crystal & space group & functional & effective hole mass for density of states calculations [mₑ] \\
\hline
Ac2Si2O7 & P43212 & ML-r2SCAN meta-GGA & 10.3 \\
SnFe2Br6 & P-31m & ML-r2SCAN+rVV10 & 3.05 \\
YRbP4O12 & P21/c & ML-r2SCAN meta-GGA & 13.3 \\
In9CrO18B2 & P1 & ML-r2SCAN+U & 9.6 \\
Sc2AgCsBr8 & P-3 & ML-r2SCAN+rVV10 & 10.2 \\
Ge3Te2S & Pmmn & ML-r2SCAN+rVV10 & 0.280 \\
InCsP2Se7 & C2 & ML-r2SCAN+rVV10 & 2.71 \\
SrEuCO2Cl2 & Cm & ML-r2SCAN meta-GGA & 33.6 \\
NaSmN4H8 & P1 & ML-r2SCAN meta-GGA & 6.3 \\
In2Zn5Ba3O11 & F-43m & ML-r2SCAN meta-GGA & 9.8 \\
ScO(NO3) & I4 & ML-r2SCAN+rVV10 & 10.6 \\
Bi2Sr4S7 & R-3m & ML-r2SCAN+rVV10 & 1.55 \\
AuAlKO6 & P312 & ML-r2SCAN meta-GGA & 11.1 \\
ZnGeF6 & P-31c & ML-r2SCAN meta-GGA & 17.2 \\
SrHfAs2O8 & P-3 & ML-r2SCAN meta-GGA & 8.4 \\
cesium pentafluoroaluminate & P4/mmm & ML-r2SCAN meta-GGA & 11.4 \\
TaCs2SI5 & I4mm & ML-r2SCAN+rVV10 & 2.04 \\
C9H5BrS2 & P21 & ML-r2SCAN+rVV10 & 6.6 \\
BaNiLuF7 & P21/c & ML-r2SCAN meta-GGA & 22.5 \\
Ta3Ba2RbO10 & P4/mmm & ML-r2SCAN+rVV10 & 6.0 \\
Co2CaSrO8 & P-3m1 & ML-r2SCAN meta-GGA & 5.0 \\
C19H15NO2Te & P-1 & ML-r2SCAN+rVV10 & 6.6 \\
Cr2Si2O7 & C2/m & ML-r2SCAN+U & 8.0 \\
SnRb2Te4 & Pnma & ML-r2SCAN meta-GGA & 1.62 \\
C14H14P4O2 & C2/m & ML-r2SCAN+rVV10 & 6.0 \\
C24H37AuCl4O10 & P-1 & ML-r2SCAN+rVV10 & 9.5 \\
C6H8LaNO9S & P-1 & ML-r2SCAN+rVV10 & 10.3 \\
AuKSe2 & P4/mbm & ML-r2SCAN+rVV10 & 2.35 \\
Ba2MgZnCu2O6 & Pnma & ML-r2SCAN meta-GGA & 3.10 \\
Al2MnPS3 & P1 & ML-r2SCAN meta-GGA & 4.6 \\
Ca2YAlS2O3 & Fmm2 & ML-r2SCAN meta-GGA & 1.80 \\
TaCs3Cl7 & P4/mbm & ML-r2SCAN+rVV10 & 8.7 \\